Output of a DFT surrogate for real and hypothetical materials (not simulated directly).

Within ML-r2SCAN with hybrid band edges, a-Ho0.9Sc0.1O2.06N0.23/GaN (remark: a learned potential made the glass; this method failed a lab check; 4f levels left out) is found to have a conduction-edge offset (insulator relative to the semiconductor) of 1.5 eV.
amorphous Sc0.6Zr0.4O1.7 on monolayer WS2 was studied in ML-r2SCAN with hybrid band edges (remark: a learned potential made the glass; this method failed a lab check), where its conduction-edge offset (insulator relative to the semiconductor) equals 2.0 eV.
a-Ga0.5Y0.5O1.29N0.14/4H-SiC was studied in ML-r2SCAN with hybrid band edges (remark: a learned potential made the glass; this method failed a lab check), where its conduction-edge offset (insulator relative to the semiconductor) equals -0.3 eV.
a-Tm0.9Sr0.1O1.45/GaAs was studied in ML-r2SCAN with hybrid band edges (remark: a learned potential made the glass; this method failed a lab check; 4f levels left out), where its conduction-edge offset (insulator relative to the semiconductor) equals 1.8 eV.
Within ML-r2SCAN with hybrid band edges, a-Ba2Sc2O5/4H-SiC (remark: a learned potential made the glass; this method failed a lab check) is found to have a conduction-edge offset (insulator relative to the semiconductor) of 0.2 eV.
Within ML-r2SCAN with hybrid band edges, a-Pr0.6La0.4O0.91N0.39/4H-SiC (remark: a learned potential made the glass; this method failed a lab check; 4f levels left out) is found to have a conduction-edge offset (insulator relative to the semiconductor) of -0.5 eV.
Within ML-r2SCAN with hybrid band edges, a-Ca0.7Hf0.3O1.3/Si (remark: a learned potential made the glass; this method failed a lab check) is found to have a conduction-edge offset (insulator relative to the semiconductor) of 1.4 eV.
a-Hf2La2O7/ML WS2 was studied in ML-r2SCAN with hybrid band edges (remark: a learned potential made the glass; this method failed a lab check), where its conduction-edge offset (insulator relative to the semiconductor) equals 3.1 eV.
a-Al0.8B0.2O0.33N0.78/ML MoSe2 was studied in ML-r2SCAN with hybrid band edges (remark: a learned potential made the glass; this method failed a lab check), where its conduction-edge offset (insulator relative to the semiconductor) equals 1.5 eV.
amorphous Tm0.9Tb0.1O0.91N0.39 on GaN was studied in ML-r2SCAN with hybrid band edges (remark: a learned potential made the glass; this method failed a lab check; 4f levels left out), where its conduction-edge offset (insulator relative to the semiconductor) equals 0.9 eV.
a-Al0.8Ba0.2O1.4/GaN was studied in ML-r2SCAN with hybrid band edges (remark: a learned potential made the glass; this method failed a lab check), where its conduction-edge offset (insulator relative to the semiconductor) equals 2.4 eV.
a-Y0.8Si0.2O1.16N0.29/ML MoTe2 was studied in ML-r2SCAN with hybrid band edges (remark: a learned potential made the glass; this method failed a lab check), where its conduction-edge offset (insulator relative to the semiconductor) equals 2.6 eV.
amorphous HfSrO3 on GaSb was studied in ML-r2SCAN with hybrid band edges (remark: a learned potential made the glass; this method failed a lab check), where its conduction-edge offset (insulator relative to the semiconductor) equals 2.2 eV.
Within ML-r2SCAN with hybrid band edges, a-B0.8Al0.2O1.5/ML WS2 (remark: a learned potential made the glass; this method failed a lab check) is found to have a conduction-edge offset (insulator relative to the semiconductor) of 3.0 eV.
Within ML-r2SCAN with hybrid band edges, a-Ta0.8Ti0.2O2.4/GaN (remark: a learned potential made the glass; this method failed a lab check) is found to have a conduction-edge offset (insulator relative to the semiconductor) of 1.1 eV.
a-Sc0.8Al0.2O1.29N0.14/GaN was studied in ML-r2SCAN with hybrid band edges (remark: a learned potential made the glass; this method failed a lab check), where its conduction-edge offset (insulator relative to the semiconductor) equals 1.7 eV.